Task: estimate the ML-r2SCAN result for the ordered Sc<sub>3</sub>Fe<sub>2</sub>Si<sub>0.75</sub>Sn<sub>2.25</sub> (0001) surface (space group P3).
Answer: work function 3.83 eV